A fitted model's guesses for real and hypothetical materials:

F1 Lu1 O4 Se1 in P-1, T = 300 K
functional: ML-r2SCAN
coherence contribution to lattice thermal conductivity in percent: 11.3

Ca2 N3 P1 in Cmce, T = 300 K
functional: ML-r2SCAN
coherence contribution to lattice thermal conductivity in percent: 5.8

lutetium borate in Pnma, T = 300 K
functional: ML-r2SCAN
coherence contribution to lattice thermal conductivity in percent: 4.8

As3 Ca3 O1 Ta1 in Pnma, T = 300 K
functional: ML-r2SCAN+rVV10
coherence contribution to lattice thermal conductivity in percent: 4.9